# Learned estimates of DFT results for known or invented materials (not first-principles results)

Formula	Symmetry	Case	Functional	Remark	Result
P63/mmc Er(10-11) with an I-4 Cu2ZnSnSe4(100) overlayer	-	-	ML-r²SCAN+rVV10	this method failed a lab check	work of separation 3.25 J/m²
Y7Zn13Ag4F54	P-3m1	-	ML-r²SCAN+U	-	hole effective mass 10.6 mₑ
monoclinic Ba3Si4P6	P21/m, no. 11	(001) facet	ML-r2SCAN meta-GGA	-	specific surface energy 0.67 J/m²
Pt(100)/WSi2N4 monolayer contact	-	-	ML-r²SCAN+rVV10	-	work of adhesion W_adh for rigid separation 0.59 J/m²
monoclinic Mo2ZnMgF16	P21/m, no. 11	-	ML-r²SCAN+rVV10	-	estimated band gap E_g 3.29 eV
orthorhombic Sn5GaAu4	Immm, no. 71	(114) facet	ML-r2SCAN meta-GGA	-	work function Φ 4.36 eV
Ti2MnTe4PdO16	Cmcm	-	ML-r²SCAN+U	-	electron effective mass m* 2.29 mₑ
hexagonal BeB2AuO4	P63/mmc, no. 194	(10-10) facet	ML-RPBE	-	RPBE-calculated hydrogen adsorption energy ΔE_H* 0.26 eV
monoclinic NbLuO4	P2/c, no. 13	niobium-site zirconium (ZrNb), optimal growth conditions for forming the defect	ML-r²SCAN with HSE06 band edges	further charges may be stable	defect formation energy at mid-gap -0.22 eV
orthorhombic perovskite-structured CaZrO3(001)–CuPd(110) interface	-	-	ML-r²SCAN+rVV10	this method failed a lab check	work of separation 1.31 J/m²
rhombohedral Al8Sc2Mg3Te8S10	R-3m, no. 166	-	ML-HSE06 hybrid DFT	-	estimated band gap E_g 2.43 eV
P4/nmm LaSF(001)/F-43m TiNiSn(100) interface	-	-	ML-r²SCAN+rVV10 with HSE06 band edges	-	valence band step from the substrate to the film -2.00 eV